Estimated by a model fitted to DFT

## Ag (Fm-3m), F migration by the interstitial mechanism, fcc
estimated r2SCAN results
migration enthalpy: 0.3 eV

## InP (F-43m), substitutional Nb on the In sublattice diffusing with a In vacancy in charge state -1, zinc-blende
surrogate HSE06 results
rate-limiting migration barrier: 1.86 eV

## 4H-SiC, nearest-neighbor pair of rhenium on the silicon site and phosphorus on the silicon site
surrogate HSE06 results
remark: shallow levels aren't counted
transition level above valence band (+3/+2): 0.34 eV

## diamond cubic Si (Fd-3m), nearest-neighbor pair of a Li atom at an interstitial site and interstitial C
ML-predicted HSE06 results
remark: shallow levels aren't counted
transition level below conduction band (+1/0): 0.62 eV

## monoclinic HfO2, Br on O's site next to Fe on Hf's site
ML-HSE06 results
energy lowering upon pairing, Br_O(+3) + Fe_Hf(0) → Br_O–Fe_Hf(+3): 1.02 eV

## rutile GeO2 (P42/mnm), Ag on Ge's site next to Zn on Ge's site
ML-estimated HSE06 results
neutral complex dissociation energy: 1.02 eV

## zinc-blende GaAs, complex of indium in place of one gallium atom and an extra, interstitial iron atom
surrogate HSE06 results
remark: shallow levels aren't counted
ε(+1/0) referenced to the valence band edge: 0.76 eV

## anatase (TiO2), Re on Ti's site next to Te on O's site
surrogate HSE06 results
remark: shallow levels aren't counted
transition level for +2/+1 relative to the VBM: 2.93 eV

## zinc-blende CdTe, vacancy-assisted Ti on Cd sites (with V_Cd) in charge state 0
ML-predicted HSE06 results
migration energy: 1.38 eV

## zinc-blende BAs, single K interstitial immediately neighbouring an interstitial Ni atom
surrogate HSE06 results
binding energy of the neutral pair: 0.11 eV

## zinc-blende ZnTe, N on Te's site next to P on Zn's site
estimated HSE06 results
binding energy (positive if they attract) (Fermi level at the valence band's top): 0.91 eV

## wurtzite GaN, Nb_Ga + V_Ga complex with charge -1
surrogate r2SCAN results
diffusion barrier: 2.57 eV